Estimated by a model fitted to DFT

tetragonal FePt(001)/monoclinic HfSe3(001) | ML-predicted r2SCAN+rVV10 (remark: this method failed a lab check: work of separation) | separation work 2.28 J/m²
Pm-3m ScPt(111) on P6/mmm CoSn(10-10) | ML-predicted r2SCAN+rVV10 | separation work 3.02 J/m²
rhombohedral As(0001)/tetragonal BaTe2(112) | ML-predicted r2SCAN+rVV10 (remark: this method failed a lab check: work of separation) | separation work 0.4 J/m²
L10 NbIr(101)/hexagonal LiPd(0001) | ML-predicted r2SCAN+rVV10 | separation work 3.85 J/m²
P213 RhSi(100) on P63/mmc Er(10-11) | ML-predicted r2SCAN+rVV10 | separation work 3.6 J/m²
Fm-3m CoSi2(110) on P63/mmc Lu(0001) | ML-predicted r2SCAN+rVV10 | separation work 4.16 J/m²
C15 ScNi2(111)/B2 TiRe(111) | ML-predicted r2SCAN+rVV10 | separation work 4.53 J/m²
trigonal Ti6O(10-10)/orthorhombic Ti9Se2(010) | ML-predicted r2SCAN+rVV10 | separation work 3.17 J/m²
C15 ScNi2(110)/tetragonal Hf2Si(211) | ML-predicted r2SCAN+rVV10 | separation work 4.03 J/m²
Pm-3m CoGa(110) on I4/mmm Y2BiO2(001) | ML-predicted r2SCAN+rVV10 | separation work 2.76 J/m²
hexagonal Be(10-11)/hexagonal Sr(10-10) | ML-predicted r2SCAN+rVV10 | separation work 1.75 J/m²
MnP-structured IrSi(011)/Al3Sc(111) interface | ML-predicted r2SCAN+rVV10 (remark: this method has passed no lab check, and failed one on pairs that react) | ideal work of separation (W_sep) 3.06 J/m²
tetragonal Cu2S(101)/cubic BaSnO3(100) | ML-predicted r2SCAN+rVV10 | separation work 0.85 J/m²
hexagonal PtSb(10-10)/hexagonal AuSn(0001) | ML-predicted r2SCAN+rVV10 | separation work 1.52 J/m²
C15 YPt2(111)/monoclinic MoO2(010) | ML-predicted r2SCAN+rVV10 | separation work 3.46 J/m²
orthorhombic Sr2Nb2O7(010)/orthorhombic Sb2Se3(101) | ML-predicted r2SCAN+rVV10 | separation work 0.25 J/m²